compound & symmetry & functional & result \\
\hline
BaSc2Zn3 & P-3m1, trigonal & ML-r2SCAN & imaginary dielectric function ε_2(633 nm) 15.4 \\
MgGa2Se4 & I-4 & ML-r2SCAN & ionic dielectric constant 2.92 \\
YNb2NiFe2Al3 & Amm2, orthorhombic & ML-r2SCAN & solar-weighted absorptance of an optically thick sample 41.5 % \\
Sr6YAl(InO3)6 & R-3, rhombohedral & ML-r2SCAN & lattice vibrational free energy at 600 K -80 meV per atom \\